Machine-learning estimates, not calculations

1. GaN, nearest-neighbor N_Ga–O_N pair: estimated HSE06 pair binding energy ((N_Ga-O_N)[2+] from N_Ga[+] + O_N[+], energy cost of separating the pair) 0.3 eV
2. α-Al2O3 (R-3c), Mn on Al's site next to Sn on Al's site: surrogate HSE06 pair binding energy ((Mn_Al-Sn_Al)[3+] from Mn_Al[2+] + Sn_Al[+], energy cost of separating the pair) -0.79 eV
3. monoclinic HfO₂, nearest-neighbor C_O–Fe_Hf pair: ML-estimated HSE06 (remark: shallow levels aren't counted) (-/0) defect level above the top of the valence band 3.73 eV
4. 4H-SiC (P63mc), Ni on Si's site next to interstitial Co: surrogate HSE06 pair binding energy ((Ni_Si-Coᵢ)[+] from Ni_Si[0] + Coᵢ[+], energy cost of separating the pair) 1.37 eV
5. C (Fd-3m), Cu migration by the interstitial mechanism, diamond-cubic, charge -1: ML-estimated HSE06 migration barrier 2.47 eV
6. monoclinic ZrO₂ (#14), nearest-neighbor Ba_Zr–Na_Zr pair: ML-estimated HSE06 pair binding energy (Fermi energy at mid-gap, energy cost of separating the pair) -0.64 eV
7. rutile GeO₂ (#136), diffusion of the W_Ge-V_Ge complex, q=-2: ML-HSE06 migration barrier 3.44 eV
8. low quartz (SiO₂), nearest-neighbor Be_Si–Cd_Si pair: ML-predicted HSE06 pair binding energy (Fermi energy at the conduction band edge, energy cost of separating the pair) -2.48 eV
9. rhombohedral LaAlO₃ (#167), interstitial silicon (Siᵢ) diffusion, q=+2: estimated r²SCAN migration barrier 1.75 eV
10. AlN, nearest-neighbor Hf_Al–Crᵢ pair: ML-HSE06 pair binding energy ((Hf_Al-Crᵢ)[2+] from Hf_Al[+] + Crᵢ[+], energy cost of separating the pair) -0.22 eV
11. hafnon (HfSiO₄), nearest-neighbor Re_Hf–Zn_Si pair: ML-HSE06 pair binding energy ((Re_Hf-Zn_Si)[5-] from Re_Hf[3-] + Zn_Si[2-], energy cost of separating the pair) -1.52 eV
12. monoclinic Ga₂O₃, nearest-neighbor Cl_O–Liᵢ pair: estimated HSE06 pair binding energy (neutral defects, energy cost of separating the pair) -0.35 eV